Machine-learning estimates, not calculations

bromellite (beryllium monoxide), Ti substituting for Be next to Fe substituting for Be (TiBe–FeBe) by surrogate DFT-HSE06 (remark: shallow levels aren't counted) => double donor level (2+/1+) above Ev 3.81 eV
α-aluminum(III) oxide, Ni interstitial next to a F interstitial (Ni_i–F_i) by ML-estimated DFT-HSE06 (remark: shallow levels aren't counted) => triple donor level (3+/2+) above Ev 0.41 eV
h-BN in P63/mmc, Fe on B's site next to N on B's site by ML-predicted DFT-HSE06 (remark: shallow levels aren't counted) => double donor level (2+/1+) above Ev 0.04 eV
HfZrO4 in Pc, B on Zr's site next to Ca on Hf's site, an ordered alloy by surrogate DFT-HSE06 (remark: shallow levels aren't counted) => acceptor level (0/1-) above Ev 1.1 eV
tungstenite (tungsten(IV) sulfide) in P6_3/mmc, O interstitial next to a S monovacancy (O_i–V_S) by ML-DFT-HSE06 (remark: shallow levels aren't counted) => double acceptor level (1-/2-) above Ev 1.49 eV
rutile (titanium(IV) oxide), N substituting for O next to C substituting for Ti (NO–CTi) by estimated DFT-HSE06 (remark: shallow levels aren't counted) => transition level (4+/3+) above Ev 1.77 eV
antiferrodistortive strontium titanium trioxide, Mg substituting for Ti next to Ca substituting for Sr (MgTi–CaSr) by ML-DFT-HSE06 (remark: shallow levels aren't counted) => donor level (1+/0) above Ev 0.4 eV
MgO in Fm-3m, interstitial Mn next to interstitial vanadium (V, which isn't a vacancy) by ML-predicted DFT-HSE06 (remark: shallow levels aren't counted) => transition level (6+/5+) above Ev 0.94 eV
monoclinic zirconium(IV) oxide, P substituting for O next to In substituting for Zr (PO–InZr) by ML-predicted DFT-HSE06 (remark: shallow levels aren't counted) => transition level (2+/2-) above Ev 2.78 eV
wurtzite gallium mononitride, Cr interstitial next to Hf substituting for Ga (Cr_i–Hf_Ga) by ML-DFT-HSE06 (remark: shallow levels aren't counted) => triple donor level (3+/2+) above Ev 1.09 eV
hafnon (hafnium(IV) silicate), Mo substituting for Si next to La substituting for Si (MoSi–LaSi) by surrogate DFT-HSE06 (remark: shallow levels aren't counted) => acceptor level (0/1-) above Ev 4.08 eV
argutite (germanium(IV) oxide), Mg substituting for Ge next to Fe substituting for Ge (MgGe–FeGe) by ML-DFT-HSE06 (remark: shallow levels aren't counted) => double acceptor level (1-/2-) above Ev 1.68 eV
monoclinic HfO2 in P21/c, F on O's site next to interstitial vanadium (V, which isn't a vacancy) by ML-predicted DFT-HSE06 (remark: shallow levels aren't counted) => double acceptor level (1-/2-) above Ev 5.47 eV
diamond-cubic Ge in Fd-3m, In on Ge's site next to Zn on Ge's site by surrogate DFT-HSE06 (remark: shallow levels aren't counted) => triple acceptor level (2-/3-) above Ev 0.61 eV
zinc-blende cadmium(II) telluride in F-43m, Mn interstitial next to C substituting for Te (Mn_i–C_Te) by ML-estimated DFT-HSE06 (remark: shallow levels aren't counted) => donor level (1+/0) above Ev 0.12 eV
zinc-blende ZnS, N interstitial next to Ag substituting for Zn (N_i–Ag_Zn) by ML-predicted DFT-HSE06 (remark: shallow levels aren't counted) => donor level (1+/0) above Ev 0.6 eV
4H-carborundum, Se substituting for C next to Cl substituting for C (SeC–ClC) by surrogate DFT-HSE06 (remark: shallow levels aren't counted) => transition level (5+/4+) above Ev 1.06 eV
diamond (carbon), F interstitial next to B at a substitutional site (F_i–B_C) by estimated DFT-HSE06 (remark: shallow levels aren't counted) => double acceptor level (1-/2-) above Ev 1.68 eV
cubic scandium sesquioxide, Cu interstitial next to Ca substituting for Sc (Cu_i–Ca_Sc) by surrogate DFT-HSE06 (remark: shallow levels aren't counted) => donor level (1+/0) above Ev 2.66 eV
α-quartz silicon(IV) oxide in P3_221, P substituting for Si next to As substituting for O (PSi–AsO) by ML-predicted DFT-HSE06 (remark: shallow levels aren't counted) => donor level (1+/0) above Ev 2.36 eV
wurtzite aluminium nitride, Mn interstitial next to a N monovacancy (Mn_i–V_N) by ML-DFT-HSE06 (remark: shallow levels aren't counted) => donor level (1+/0) above Ev 3.61 eV
InGaZnO4 in P2/m, Na on Ga's site next to a vacancy of Zn, an ordered alloy by ML-estimated DFT-HSE06 (remark: shallow levels aren't counted) => transition level (3-/4-) above Ev 2.22 eV
cubic Y2O3 in Ia-3, B on Y's site next to P on Y's site by estimated DFT-HSE06 (remark: shallow levels aren't counted) => triple acceptor level (2-/3-) above Ev 5.15 eV
bixbyite In2O3 in Ia-3, Mo on In's site next to a vacancy of O by ML-DFT-HSE06 (remark: shallow levels aren't counted) => double donor level (2+/1+) above Ev 2.16 eV